Estimates from a network trained on simulations for materials that may not exist (not calculations).

compound	theory	remark	static relative permittivity ε_r
amorphous Ge37Sb9In54	ML-DFT (r2SCAN)	a learned potential made the glass	28.6
amorphous Si64Fe19In17 oxide	ML-DFT (r2SCAN)	a learned potential made the glass	6.38
Ge–Sb–Se glass (9 at.% Ge, 35 at.% Sb and 56 at.% Se)	ML-DFT (r2SCAN)	a learned potential made the glass	23.0
TiYOx glass (Ti:Y = 64:36)	ML-DFT (r2SCAN)	a learned potential made the glass	25.7
Ta-Pb-O-N glass (cation ratio Ta:Pb = 68:32, N/(N+O) = 0.13)	ML-DFT (r2SCAN)	a learned potential made the glass	22.6
tin hafnium germanium oxide glass (Sn₀.₅₇Hf₀.₂₅Ge₀.₁₈O₂)	ML-DFT (r2SCAN)	a learned potential made the glass	14.4
W–Ge–Si glass (9 at.% W, 46 at.% Ge and 45 at.% Si)	ML-DFT (r2SCAN)	a learned potential made the glass	18.7
amorphous Sb92Si4Sn2W2 oxide	ML-DFT (r2SCAN)	a learned potential made the glass	15.0
LaZrTaOx glass (La:Zr:Ta = 53:35:12)	ML-DFT (r2SCAN)	a learned potential made the glass	24.4
Ga-La-O-N glass (cation ratio Ga:La = 97:3, N/(N+O) = 0.1)	ML-DFT (r2SCAN)	a learned potential made the glass	12.0
LaAlZrOx glass (La:Al:Zr = 67:17:16)	ML-DFT (r2SCAN)	a learned potential made the glass	23.4
amorphous Si91Al5Zr4 oxide	ML-DFT (r2SCAN)	a learned potential made the glass	4.10
amorphous Si56Ta44 oxynitride with 48% N	ML-DFT (r2SCAN)	a learned potential made the glass	12.5
ZnMgWGaOx glass (Zn:Mg:W:Ga = 45:41:7:7)	ML-DFT (r2SCAN)	a learned potential made the glass	12.3
amorphous Al80Fe20 oxynitride with 42% N	ML-DFT (r2SCAN)	a learned potential made the glass	10.7
Al-Hf-Si-O-N glass (cation ratio Al:Hf:Si = 60:24:16, N/(N+O) = 0.5)	ML-DFT (r2SCAN)	a learned potential made the glass	12.5